NaGe₆N₈ [Imm2], nitrogen-site vacancy (VN); ML-r2SCAN with HSE06 band edges (remark: further charges may be stable); transition level above valence band (+1/0) 2.23 eV
Al₇BN₈ [Cm], silicon substituting for aluminum (SiAl); ML-hybrid DFT (HSE06) (remark: further charges may be stable); transition level above valence band (+1/0) 4.68 eV
Rb₄Zr₃Te₁₆ [C2/c], tellurium-site vacancy (VTe); ML-hybrid DFT (HSE06) (remark: further charges may be stable); transition level above valence band (+1/0) 0.18 eV
Be2C [Fm-3m], Al on Be's site; ML-r2SCAN with HSE06 band edges (remark: further charges may be stable); transition level above valence band (+1/0) 1.87 eV
SrSnS3 [Pnma], Te on Sn's site; ML-DD-RSH-CAM (remark: further charges may be stable); transition level above valence band (+1/0) 0.79 eV
monteponite (CdO), nitrogen substituting for oxygen (NO); ML-hybrid DFT (HSE06) (remark: further charges may be stable); transition level above valence band (+1/0) 0.56 eV
CaGeSeO₆ [R3m], aluminum substituting for germanium (AlGe); ML-DD-RSH-CAM (remark: further charges may be stable); transition level above valence band (+1/0) 1.52 eV
Ca₄SnBi₄ [P4̄3n], bismuth-site vacancy (VBi); ML-r2SCAN+rVV10 with HSE06 band edges (remark: further charges may be stable); transition level above valence band (+1/0) 0.44 eV
ordered Sc₀.₁₂₅Ga₀.₈₇₅N [Cm], zirconium substituting for scandium (ZrSc); ML-r2SCAN with HSE06 band edges (remark: further charges may be stable); transition level above valence band (+1/0) 3.37 eV
Ra₂Bi₂S₇ [Imma], antisite bismuth on the radium sublattice (BiRa); ML-DD-RSH-CAM (remark: further charges may be stable); transition level above valence band (+1/0) 1.31 eV
NaAcTeSe [R3m], antisite actinium on the selenium sublattice (AcSe); ML-hybrid DFT (HSE06) (remark: further charges may be stable); transition level above valence band (+1/0) 1.99 eV
zinc blende YN, interstitial yttrium (Yᵢ); ML-r2SCAN with HSE06 band edges (remark: further charges may be stable); transition level above valence band (+1/0) 2.69 eV
Cu₂CdSiTeSe₃ [Cm], chromium substituting for copper (CrCu); ML-hybrid DFT (HSE06) (remark: further charges may be stable); transition level above valence band (+1/0) 0.64 eV
YTaO₄ [P2/c], chlorine substituting for oxygen (ClO); ML-r2SCAN with HSE06 band edges (remark: further charges may be stable); transition level above valence band (+1/0) 4.64 eV
CsRbSe₃ [Cmc2₁], cesium-site vacancy (VCs); ML-DD-RSH-CAM (remark: further charges may be stable); transition level above valence band (+1/0) 0.44 eV
Y₃CoO₆ [R3̄], oxygen-site vacancy (VO); ML-DD-RSH-CAM (remark: further charges may be stable); transition level above valence band (+1/0) 4.00 eV
Mg2Zn2BrN2F [P-1], Br vacancy; ML-hybrid DFT (HSE06) (remark: further charges may be stable); transition level above valence band (+1/0) 2.47 eV
CaCN₂ [I4̄2d], nitrogen-site vacancy (VN); ML-r2SCAN with HSE06 band edges (remark: further charges may be stable); transition level above valence band (+1/0) 3.83 eV
KBiWMoO₈ [C2], nickel substituting for molybdenum (NiMo); ML-hybrid DFT (HSE06) (remark: further charges may be stable); transition level above valence band (+1/0) 0.92 eV
Ca3Ga2As4 [C2/c], Ga on As's site; ML-DD-RSH-CAM (remark: further charges may be stable); transition level above valence band (+1/0) 0.12 eV
ScAsO₄ [P2/c], oxygen-site vacancy (VO); ML-hybrid DFT (HSE06) (remark: further charges may be stable); transition level above valence band (+1/0) 2.43 eV
HgIn4As4O [R3m], In vacancy; ML-hybrid DFT (HSE06) (remark: further charges may be stable); transition level above valence band (+1/0) 0.20 eV
C₃H₅BrN₂O [P2₁/c], oxygen-site vacancy (VO); ML-r2SCAN with HSE06 band edges (remark: further charges may be stable); transition level above valence band (+1/0) 0.59 eV
YPO4 [I41/amd], Zr on Y's site; ML-r2SCAN with HSE06 band edges (remark: further charges may be stable); transition level above valence band (+1/0) 5.16 eV